Approximate values: calculated results with some random noise added.

With exchange and correlation described by approximate DFT (r2SCAN), the (2+/3+) triple donor level above the valence band for the fluorine–silicon complex (F_O–Si_Y) in C-type yttrium sesquioxide is about -0.3 eV.
For a crystalline V3MoC4 gate on a-ZrO2, with 2 interfacial O atoms per nm² (remark: a learned potential made the glass), the work per unit area to separate the interface without relaxation expected from approximate DFT (r2SCAN) is 3.92 J m-2.
If you need the energy at the top of the highest solute-atom jump for the fluorine–vacancy pair moving on the oxygen sublattice in polar orthorhombic hafnium(IV) oxide (Pca2_1, No. 29, q = +3) (remark: The guest and the vacancy have formal charges of one sign, so they may repel, and be kept together only by the definition), approximate hybrid DFT (HSE06) gives 0.5 eV.
For the Ge/Si(001) heterojunction, approximate DFT (r2SCAN) gives the ΔEc (Ge relative to Si) as about 0.4 eV.
Evaluating the binding energy (positive means attraction) for n-type limit, EF = Ec for Ge on Al's site next to interstitial H in α-Al2O3 (R-3c) (remark: some electrons of Ge_Al(-3) may be the host's own) with approximate hybrid DFT (HSE06) gives about -0.21 eV.
The short answer is that the approximate DFT (r2SCAN) (4-/3-) transition level above the valence band for the vacancy–vacancy complex (V_Ga–V_P) in zinc-blende gallium monophosphide (F-43m, No. 216) (remark: the host may rearrange around v_Ga–v_P(-4)) is 1.90 eV.
Within the approximate hybrid DFT (HSE06) approximation, the (+/3+) transition level above the valence band for a vacancy of O next to interstitial H in wurtzite BeO (P63mc) (remark: the atom fills the vacancy) takes the value 1.06 eV.
Checked the approximate DFT (r2SCAN) dopant energy on the Si lattice site in the second Si atomic layer from the interface, relative to the primary interface site for Pb substituting for Si at the interface between GaP and the Si(001) substrate (1.69×10¹⁴ per cm²) and got about 0.18 eV.
Based on approximate hybrid DFT (HSE06), the migration barrier Em in the [0 0 1] direction for antimony diffusing interstitially in β-trisilicon tetranitride (P6_3/m, No. 176, q = +1) is estimated at 0.52 eV.
Property: (6+/8+) transition level above the valence band; system: the carbon–vacancy complex (C_O–V_O) in ordered Hf0.5Zr0.5O2 (Pc, No. 7, an ordered alloy) (remark: the host may rearrange around C_O–v_O(+8); C_O–v_O(+8) may not be converged; the host may rearrange around C_O–v_O(+6); C_O–v_O(+6) may not be converged); approximate PBE0 value: about 3.1 eV.
